Machine-learning estimates, not calculations

According to ML-estimated r2SCAN+rVV10, a NiSb(10-11)/Ag₃Sn(001) junction has an interfacial work of separation of 1.91 J m⁻².
According to ML-estimated r2SCAN+rVV10, an Ir₂P(100)/Ca₄As₂O(001) junction (remark: this method failed a lab check: work of separation) has an interfacial work of separation of 2.36 J m⁻².
According to ML-estimated r2SCAN+rVV10, B-terminated MoB₂(0001) (rhombohedral MoB₂ structure) with a Cu(001) overlayer (remark: this method has passed no lab check, and failed one on pairs that react) has an interfacial work of separation of 3.41 J m⁻².
According to ML-estimated r2SCAN+rVV10, P-6m2 WC(10-11) on P41212 TeO2(100) (remark: this method failed a lab check: work of separation) has an interfacial work of separation of 3.21 J m⁻².
According to ML-estimated r2SCAN+rVV10, an YB₁₂(111)/ZnTiO₃(0001) junction (remark: this method failed a lab check: work of separation) has an interfacial work of separation of 1.34 J m⁻².
According to ML-estimated r2SCAN+rVV10, a Ba₂Nb₅O₉(001)/PdCoO₂(01-15) junction has an interfacial work of separation of 2.17 J m⁻².
According to ML-estimated r2SCAN+rVV10, an AgCuS(001)/BaMg₂As₂(0001) junction has an interfacial work of separation of 1.17 J m⁻².
At the ML-estimated r2SCAN+rVV10 level, a Hf₃Te₂(001)/TiAl(101) junction shows an interfacial work of separation of 1.01 J m⁻².
At the ML-estimated r2SCAN+rVV10 level, R-3m LiPb(11-20) on R-3m MgAl2Se4(0001) (remark: this method failed a lab check: work of separation) shows an interfacial work of separation of 0.31 J m⁻².
According to ML-estimated r2SCAN+rVV10, a Mo₃B₂(201)/V₃B₄(001) junction has an interfacial work of separation of 4.77 J m⁻².
At the ML-estimated r2SCAN+rVV10 level, SrMoO₄(001) (scheelite structure) with a Pt(001) overlayer (remark: this method failed a lab check: a work of adhesion's change between two substrates) shows an interfacial work of separation of 0.82 J m⁻².
According to ML-estimated r2SCAN+rVV10, a PtTe₂(0001)/MgTe₂O₅(010) junction (remark: this method failed a lab check: work of separation) has an interfacial work of separation of 0.35 J m⁻².
According to ML-estimated r2SCAN+rVV10, Pt3Sn(111) on Si2N2O(010) (sinoite structure) (remark: this method failed its lab check) has an interfacial work of separation of 2.03 J m⁻².
According to ML-estimated r2SCAN+rVV10, a Pd₂Si(10-10)/tetragonal YSi₂(103) junction has an interfacial work of separation of 2.61 J m⁻².
At the ML-estimated r2SCAN+rVV10 level, a Na₃P(0001)/BaMg₂Bi₂(0001) junction shows an interfacial work of separation of 1.27 J m⁻².
According to ML-estimated r2SCAN+rVV10, a SrF₂(110)/KErS₂(10-14) junction has an interfacial work of separation of 0.75 J m⁻².
According to ML-estimated r2SCAN+rVV10, a HoRh(111)/Nb₄N₅(100) junction has an interfacial work of separation of 3.1 J m⁻².
At the ML-estimated r2SCAN+rVV10 level, a SrCO₃(001)/tetragonal BaTiO₃(110) junction shows an interfacial work of separation of 0.83 J m⁻².
At the ML-estimated r2SCAN+rVV10 level, a B₆P(0001)/6H SiC(0001)B junction shows an interfacial work of separation of 5.26 J m⁻².
According to ML-estimated r2SCAN+rVV10, an AuSn(10-11)/TeO₂(101) junction (remark: this method failed a lab check: work of separation) has an interfacial work of separation of 0.63 J m⁻².
At the ML-estimated r2SCAN+rVV10 level, a Ba₂ZnAs₂(010)/OsSi(100) junction shows an interfacial work of separation of 2.27 J m⁻².
At the ML-estimated r2SCAN+rVV10 level, P-31m PbSb2O6(11-20) on Pnma Sr2Si(100) shows an interfacial work of separation of 2.2 J m⁻².
At the ML-estimated r2SCAN+rVV10 level, a VIr₃(110)/KF(100) junction (remark: this method failed a lab check: work of separation) shows an interfacial work of separation of 0.82 J m⁻².
At the ML-estimated r2SCAN+rVV10 level, TiC(110) (rock salt structure) with a TiAl(101) overlayer (remark: this method has passed no lab check, and failed one on pairs that react) shows an interfacial work of separation of 4.47 J m⁻².